ML-HSE06 with spin–orbit coupling predicts that a Hg0.5625Mg0.4375S0.625Se0.375/CdMgSe (12.5% Cd) heterostructure, strained to InP (001) (remark: this method failed a lab check) has an Ev(Hg0.5625Mg0.4375S0.625Se0.375) - Ev(Cd0.125Mg0.875Se) of 0.41 eV.
ML-r2SCAN+rVV10 predicts that triclinic KSnAs (P-1, #2) has a shear modulus G of 13.8 GPa.
ML-r²SCAN gives the Rb_Re–Re_Rb double antisite in trigonal Rb3ReO5 (P-3, #147) (charge: 0) a total energy change on exchanging the positions of two nearby atoms of 6.01 eV.
ML-HSE06 on a learned potential's paths gives migration of the magnesium interstitial in orthorhombic MgPt2O5 (Cmcm, #63) (ion charge: 2, path: the easiest) a migration energy of 0.98 eV.
ML-r2SCAN+rVV10 predicts that amorphous Ta53Zr47 oxide (remark: a learned potential made the glass) has a Young's modulus of 112 GPa.
ML-r2SCAN+rVV10 with HSE06 band edges predicts that tellurium-site phosphorus in monoclinic ordered AgAlTe0.5Se1.5 (C2, #5) (remark: further charges may be stable) has an acceptor ionization energy (0/−) of 0.66 eV.
ML-r2SCAN with hybrid band edges gives a 4H-SiC channel with an a-Ta0.7Dy0.3O2.2 dielectric (remark: a learned potential made the glass; this method failed a lab check; 4f levels left out) a conduction-band offset ΔEc (Ta0.7Dy0.3O2.2 relative to 4H-SiC) of 0.32 eV.
ML-GGA-PBEsol predicts that the tetragonal Pt9Ge(111) surface (P4/m, #83) has a work function φ of 5.40 eV.
ML-DD-RSH-CAM predicts that a sulfur vacancy defect in triclinic BaSrCuRhS4 (P-1, #2) (remark: further charges may be stable) has an E(+/0) - E_VBM of 0.92 eV.
ML-r2SCAN+rVV10 predicts that W2C(101) covered by Au(111) (remark: this method failed a lab check) has a reversible work per unit area to separate the interface into two free surfaces of 2.96 J m⁻².
ML-r2SCAN+rVV10 with HSE06 band edges gives Au on Cd's site in Cd2GeSiI4 (I-4) (in the growth that favours it most) (remark: further charges may be stable) a defect formation energy E^f for a mid-gap Fermi level of 0.84 eV.
ML-r²SCAN gives FeNi6Si (Fm-3m) a bulk elastic modulus of 221 GPa.
ML-r²SCAN predicts that Sr3CoTaO7 (Fmm2) has an effective hole mass of 0.80 m₀.
ML-r2SCAN+U gives the rhombohedral Co2InSnO6(02-21) surface (R3, #146) (from the bulk band edges) an IP of 6.66 eV.
ML-r²SCAN predicts that LaTiNb3Ni (Cmc21) (remark: without LO-TO splitting) has a highest phonon wavenumber at q = 0 (without LO–TO splitting) of 269 cm^-1.
ML-r2SCAN with HSE06 band edges predicts that sulfur on the zinc site in orthorhombic Ho2Mg15ZnSe3S16 (Pnma, #62) (defect formation energy minimized over growth conditions) (remark: further charges may be stable) has a defect formation energy E^f for a mid-gap Fermi level of 1.75 eV.